Neural-network predictions

| Crystal | Symmetry | Case | Method | Remark | Result |
|---|---|---|---|---|---|
| P-4m2 InGaP2(112) [zincblende (110)] on I4/mmm Ca4P2O(001), fit 2 | - | - | ML-r²SCAN+rVV10 with HSE06 band edges | - | valence offset (film less substrate) 0.1 eV |
| LaZrCuN | Cmcm, #63 | - | ML-LDA | - | shear modulus 54 GPa |
| Fd-3m LaRh2(110) on P2/c YTaO4(010) | - | - | ML-r²SCAN+rVV10 with HSE06 band edges | this method failed a lab check | electron barrier 1.1 eV |
| Zr$_{15}$GeO$_{32}$ | I$\bar{4}$2m, #121 | T = 300 K | ML-r2SCAN | - | isotopically pure lattice thermal conductivity 2.7 W/(m K) |
| cubic FeSi(100) covered by cubic SiC$_2$N$_4$(100) | - | - | ML-r²SCAN+rVV10 with HSE06 band edges | - | valence offset (film less substrate) -1.5 eV |
| HfFe$_4$NiPb$_2$O$_{12}$ | P1, #1 | - | ML-HSE06 | - | predicted band gap 1.1 eV |
| Pd(001) bonded to wurtzite-type AlN(10$\bar{1}$0) | - | - | ML-r²SCAN+rVV10 | this method failed a lab check | work of separation 2.7 J/m² |
| LaH$_2$/Ge(110) interface | - | - | ML-r²SCAN with HSE06 band edges | this method failed a lab check | electron barrier 0.5 eV |
| In(101) bonded to β-YF3-type YF$_3$(001) | - | - | ML-r²SCAN+rVV10 with HSE06 band edges | - | electron barrier 3.9 eV |
| monolayer ZrNCl on Pd(110) | - | - | ML-r²SCAN+rVV10 with HSE06 band edges | this method failed a lab check | electron barrier 0.1 eV |
| antimony-tellurium-sulfur glass (19 at.% Sb, 13 at.% Te and 68 at.% S) | - | - | ML-r²SCAN+D3 | a learned potential made the glass | formation energy 0.0 eV/atom |
| Sc$_2$GeO$_2$ | I4/mmm, #139 | - | ML-HSE06 | - | predicted band gap 0.0 eV |
| CuPdGe | P-31m | Pd and Cu on each other's sites, charge: 0 | ML-r2SCAN | - | energy to exchange two nearby atoms 0.4 eV |
| Sc$_3$NbAl$_2$Zn$_2$O$_{12}$ | P2/c, #13 | - | ML-r2SCAN | - | electronic permittivity 4.3 |
| CaTi$_2$O$_5$ | C2, #5 | migration of the Ca vacancy, ion charge: 2, path: the easiest | ML-HSE06 on a learned potential's paths | - | migration barrier 2.0 eV |
| HgAlPa$_2$O$_7$ | Imma, #74 | - | ML-HSE06 | - | predicted band gap 1.2 eV |
| R-3m Y2C(0001) on Pm-3m SrTiO3(100) | - | - | ML-r²SCAN+rVV10 with HSE06 band edges | this method failed a lab check | electron barrier 0.0 eV |
| orthorhombic Ca$_2$Ge(100) covered by rhombohedral LiTaO$_3$(11$\bar{2}$0), fit 2 | - | - | ML-r²SCAN+rVV10 with HSE06 band edges | - | valence offset (film less substrate) -5.0 eV |
| cubic NiSi$_2$(110)/hexagonal MoC(10$\bar{1}$0) stack | - | - | ML-r²SCAN+rVV10 | this method failed a lab check | work of separation 3.5 J/m² |
| YbY$_4$Ga$_{16}$Ni | C2/m, #12 | - | ML-r2SCAN | - | formation energy -0.5 eV per atom |
| Hf (hafnium) | P6$_3$/mmc, #194 | Zn in dilute solid solution | ML-r2SCAN | - | heat of solution from its element 0.0 eV |
| CrP$_2$/diamond(111) interface | - | - | ML-r2SCAN | - | interface energy 3.5 J/m² |
| amorphous SiO2/HfO2 with an oxide layer of 50% Al and 50% Tc | - | - | ML-r2SCAN | a learned potential made the glass; this method failed a lab check; the HfO2 is largely crystalline | threshold shift -0.04 V |
| HfGe on CdSe(000-1) | - | - | ML-r2SCAN | - | interface energy -0.1 J/m² |